According to ML-r2SCAN on a learned potential's paths, In migration by the interstitial mechanism in Sc4In5Ge3Te5 [Cmce] (path: the easiest) has an Em of 0.38 eV.

According to ML-r2SCAN on a learned potential's paths, O vacancy hopping in BiSc2O2 [I4/mmm, no. 139] (path: the easiest) has an Em of 0.99 eV.

At the ML-r2SCAN on a learned potential's paths level, Se_i diffusion in Al2Sc3La3Se6S6 [P-1, no. 2] (path: the easiest) shows an Em of 0.51 eV.

According to ML-r2SCAN on a learned potential's paths, Si_i diffusion in NiMo2Si2 [Immm, no. 71] (path: the easiest) has an Em of 1.12 eV.

At the ML-r2SCAN on a learned potential's paths level, Al_i diffusion in AlGaP2 [P-4m2, no. 115] (ion charge: 3, path: the easiest) shows an Em of 1.27 eV.

According to ML-r2SCAN on a learned potential's paths, Ra migration by the interstitial mechanism in Ra5SrO6 [C2/m] (charge: 2, path: the easiest) has an Em of 0.47 eV.

According to ML-HSE06 on a learned potential's paths, Mg vacancy hopping in MgCl2 [R-3m, no. 166] (ion charge: 2, path: the easiest) has an Em of 0.77 eV.

According to ML-r2SCAN on a learned potential's paths, Sr vacancy hopping in SrSiOSe2 [P212121, no. 19] (ion charge: 2, path: the easiest) has an Em of 0.83 eV.